Approximate values from a learned model (not simulated directly)

Ni2MgPdO6 (space group Fm-3m) was studied in ML-r²SCAN, where its density equals 5.70 g/cm³.
Within ML-r²SCAN, CaScReRu₃ (space group R3m) is found to have a density of 9.3 g/cm³.
BaSF (space group P4/nmm) was studied in ML-r²SCAN, where its density equals 4.49 g/cm³.
Pt₂ZrSe₄ (space group C2/m) was studied in ML-r2SCAN+rVV10, where its density equals 8.82 g/cm³.
K₂TiGe₆O₁₅ (space group P2₁) was studied in ML-r²SCAN, where its density equals 3.82 g/cm³.
Within ML-r²SCAN, AgPd₂Bi₄ (space group C2/m) is found to have a density of 11.0 g/cm³.
MgMn₄Fe₆Sn₃ (space group Pca2₁) was studied in ML-r²SCAN, where its density equals 7.31 g/cm³.
Within ML-HSE, SrTl₂Se₄ (space group Fddd) is found to have a density of 6.17 g/cm³.